Within ML-r2SCAN, PtAu₂Sn₈ intermetallic (C2/m) is found to have a formation energy with SOC of -0.1 eV/atom. Ba₆Ca₂Mg₂Sn₉ intermetallic (P4/mmm) was studied in ML-r2SCAN, where its formation energy with SOC equals -0.7 eV/atom. Nd₂Ga₂Ir₉ intermetallic (Cmmm) was studied in ML-r2SCAN, where its formation energy with SOC equals -0.5 eV/atom. Within ML-r2SCAN, HfRh4 (R-3m) is found to have a formation energy with SOC of -0.5 eV/atom. Fr₆Cs₃K₅MgCl₁₆ (R3̄m) was studied in ML-r2SCAN+rVV10, where its formation energy with SOC equals -2.2 eV/atom. Within ML-r2SCAN+rVV10, Te₂S₃ (P2₁) is found to have a formation energy with SOC of 0.1 eV/atom. Within ML-r2SCAN, Sr₆Pd₂Ge (strontium palladium germanide) (P3̄1m) is found to have a formation energy with SOC of -0.4 eV/atom. Within ML-r2SCAN, Ca2LaSe4Ga3 (P-4m2) is found to have a formation energy with SOC of -1.4 eV/atom.